# Learned estimates of DFT results for real and hypothetical materials (not simulated directly)

Ti₂Ga₃ deposited on InP(001) by ML-r2SCAN => interface energy per unit area 0.42 J/m²
TaSn₂ deposited on O-terminated diamond(110) by ML-r2SCAN => interface energy per unit area -1.30 J/m²
PtTe₂ deposited on diamond(111) by ML-r2SCAN => interface energy per unit area 3.65 J/m²
NbIr deposited on InGaAs₂(110) by ML-r2SCAN => interface energy per unit area 0.94 J/m²
Pd₅In₃ deposited on β-Ga₂O₃(2̄01) by ML-r2SCAN => interface energy per unit area 1.42 J/m²
Er5Si3 on Si(110), with segregated Li by ML-r2SCAN => interface energy per unit area 0.41 J/m²
NbPd₃ deposited on GaAs(001) by ML-r2SCAN => interface energy per unit area 0.60 J/m²
Co2Si on Si(111), with segregated Li by ML-r2SCAN => interface energy per unit area 0.24 J/m²